Machine-learning estimates, not calculations

formula	case	method	remark	result
ferroelectric orthorhombic hafnium oxide	magnesium-calcium pair (Mg$_{\mathrm{Hf}}$–Ca$_{\mathrm{Hf}}$)	ML-predicted hybrid DFT (HSE06)	shallow levels aren't counted	(0/2-) CTL above the VBM 1.33 eV
α-quartz silica	phosphorus-carbon pair (P$_{\mathrm{O}}$–C$_{\mathrm{Si}}$)	surrogate hybrid DFT (HSE06)	shallow levels aren't counted	(3+/2+) CTL above the VBM 0.74 eV